Rough figures, taken from calculations and perturbed at random

crystal  case  theory  remark  fixed-charge binding energy (q = -1) [eV]
zinc-blende SiGe  C replacing a Si atom paired with an extra, interstitial H atom, an ordered alloy  approximate HSE06  C_Si–H_i(-1) can rearrange into a lower defect; C_Si–H_i can rearrange into a lower defect; C_Si(0) can rearrange into a lower defect  0.91